Surrogate-model predictions

crystal & functional & remark & interfacial work of separation [J/m2] \\
\hline
WSi$_{2}$(001) grown on CoSi$_{2}$(111) & ML-predicted r²SCAN+rVV10 & - & 3.22 \\
CoSn$_{2}$(110) grown on Tl(10$\bar{1}$1) & ML-predicted r²SCAN+rVV10 & - & 1.23 \\
Co$_{2}$Si(101) grown on Si(110) & ML-predicted r²SCAN+rVV10 & this method failed a lab check: work of separation & 3.91 \\
Zn$_{3}$P$_{2}$(001) grown on Bi$_{2}$OS$_{2}$(001) & ML-predicted r²SCAN+rVV10 & - & 0.74 \\
Nb$_{3}$Au(100) grown on Sr$_{2}$Si(001) & ML-predicted r²SCAN+rVV10 & this method failed a lab check: work of separation & 1.97 \\
Ir(100) grown on TiTc(110) & ML-predicted r²SCAN+rVV10 & - & 6.19 \\
NbRu(110) grown on MoO$_{3}$(100) & ML-predicted r²SCAN+rVV10 & this method failed a lab check: work of separation & 2.42 \\
PrPt$_{2}$(100) grown on NbAu$_{2}$(11$\bar{2}$0) & ML-predicted r²SCAN+rVV10 & - & 3.37 \\
Pm-3m BaSnO3(110) on C2/m MgMoO4(110) & ML-predicted r²SCAN+rVV10 & - & 0.98 \\
BaAg$_{5}$(10$\bar{1}$0) grown on Y$_{3}$Ge$_{5}$(010) & ML-predicted r²SCAN+rVV10 & - & 1.48 \\
InTe(110) grown on cubic CuI(100) & ML-predicted r²SCAN+rVV10 & this method failed a lab check: work of separation & 0.56 \\
YGe(010) grown on GaF$_{3}$(10$\bar{1}$4) & ML-predicted r²SCAN+rVV10 & this method failed a lab check: work of separation & 2.42 \\
ZrN(100) grown on rhombohedral MoS$_{2}$(0001) & ML-predicted r²SCAN+rVV10 & this method failed a lab check: work of separation & 1.12 \\
Zr$_{5}$Al$_{3}$C(10$\bar{1}$0) grown on NbGa$_{3}$(101) & ML-predicted r²SCAN+rVV10 & - & 3.34 \\
Ni$_{3}$Si(110) grown on KLaTe$_{2}$(11$\bar{2}$0) & ML-predicted r²SCAN+rVV10 & this method failed a lab check: work of separation & 1.97 \\
Pt(111) grown on SnSe(111) [Cmcm] & ML-predicted r²SCAN+rVV10 & this method failed a lab check: work of separation & 1.87 \\
Y$_{2}$BiO$_{2}$(103) grown on SrS$_{2}$(112) & ML-predicted r²SCAN+rVV10 & this method failed a lab check: work of separation & 0.96 \\
CaZn$_{2}$P$_{2}$(10$\bar{1}$1) grown on Ba$_{3}$P$_{4}$(010) & ML-predicted r²SCAN+rVV10 & - & 0.68 \\
PtSe$_{2}$(0001) grown on InTe(111) & ML-predicted r²SCAN+rVV10 & - & 0.48 \\
BaAg$_{2}$(011) grown on Rb$_{2}$S$_{5}$(001) & ML-predicted r²SCAN+rVV10 & this method failed a lab check: work of separation & 1.18 \\
Mo$_{5}$Si$_{3}$(100) grown on RhSi(100) & ML-predicted r²SCAN+rVV10 & - & 4.06 \\
TiO(201) grown on KMgF$_{3}$(100) & ML-predicted r²SCAN+rVV10 & this method failed a lab check: work of separation & 0.94 \\
P212121 BeO2H2(001) on C2/c GdNbO4(110) & ML-predicted r²SCAN+rVV10 & - & 1.13 \\
I4/mcm Ta5Si3(101) on Pm-3m ScAl3(111) & ML-predicted r²SCAN+rVV10 & - & 3.24 \\
Sn(110) grown on RuAs$_{2}$(010) & ML-predicted r²SCAN+rVV10 & this method failed a lab check: work of separation & 1.42 \\
Hf(10$\bar{1}$0) grown on YPt$_{3}$(100) & ML-predicted r²SCAN+rVV10 & - & 5.49 \\
WC(10$\bar{1}$0) grown on DyCl$_{3}$(001) & ML-predicted r²SCAN+rVV10 & this method failed a lab check: work of separation & 0.22 \\
Sn(101) grown on RaF$_{2}$(111) & ML-predicted r²SCAN+rVV10 & this method failed a lab check: work of separation & 0.66 \\
Pm-3m ScPt3(100) on Pm-3m TiTc(100) & ML-predicted r²SCAN+rVV10 & - & 4.59 \\
Cu$_{3}$Au(100) grown on TmMg(100) & ML-predicted r²SCAN+rVV10 & - & 3.31 \\
Pm-3m MgAu(111) on P63/mmc MnTe(0001) & ML-predicted r²SCAN+rVV10 & this method failed a lab check: work of separation & 1.05 \\
Pnnm PtGe2(110) on Fm-3m Cu(110) & ML-predicted r²SCAN+rVV10 & - & 2.5 \\